# Surrogate-model predictions for known or invented materials

When Rb4Ge2Br3Cl9 (C2, #5) is calculated with ML-r²SCAN, the isotopically pure average lattice thermal conductivity at 300 K (r2SCAN, BTE) is 0.33 W/mK.
When a-Sn-In-Mg-O (cation ratio Sn:In:Mg = 37:33:30) is calculated with ML-r²SCAN (remark: a learned potential made the glass), the total dielectric constant (electronic + ionic) is 14.3.